Rough figures, taken from calculations and perturbed at random.

The short answer is that the approximate r2SCAN migration barrier for 3D diffusion for diffusion of interstitial P in zinc-blende GaSb (charge state +1) is 0.28 eV.
Within the approximate r2SCAN approximation, the migration energy in the (0 0 1) plane for V(Al)-mediated Zn(Al) diffusion in wurtzite AlN (charge state -4) (remark: The guest and the vacancy have formal charges of one sign, so they may repel, and be kept together only by the definition) takes the value about 1.9 eV.
Q: What is the approximate r2SCAN migration barrier for 3D diffusion for diffusion of interstitial vanadium in diamond-cubic C (charge state +1)? A: about 2.8 eV.
The approximate HSE06 prediction for the migration barrier for 3D diffusion of S migration by the interstitial mechanism in SrTiO3 (I4/mcm, tetragonal, charge +2) is 1.40 eV.
Evaluating the migration barrier for 3D diffusion for Ag migration by the interstitial mechanism in Si (Fd-3m, diamond-cubic, charge +1) with approximate HSE06 gives about 0.44 eV.
Within the approximate HSE06 approximation, the migration barrier for 3D diffusion for diffusion of interstitial Cl in 3C-CSi (charge state +1) takes the value 1.28 eV.
As for diffusion of interstitial Sn in ordered crystalline GaInO4Zn (charge state +2) (remark: r2SCAN's barrier changed by -0.48 eV from the smaller supercell to the larger, so it may not be converged in the cell's size; In r2SCAN a form with the displaced host atom further from the guest, or the host further rearranged, lies up to 0.3 eV below the lowest compact form), the migration barrier height along [0 1 0] with approximate r2SCAN comes out at 1.60 eV.
Property: migration energy in the (0 0 1) plane; system: vacancy-mediated vanadium diffusion on the Ta sublattice in WC-type NTa; approximate r2SCAN value: about 3.0 eV.
For diffusion of interstitial Mg in rhombohedral FOY (charge state +2) (remark: The lowest form's or the saddle's largest moves, in the smaller cell and then in HSE06, add up to over 0.8 Å, so HSE06's value is less sure), the migration barrier for 3D diffusion expected from approximate HSE06 is about 3.16 eV.
Using approximate HSE06, we find that the migration barrier for 3D diffusion for diffusion of interstitial Pd in zinc-blende AsGa (charge state 0) is 0.34 eV.
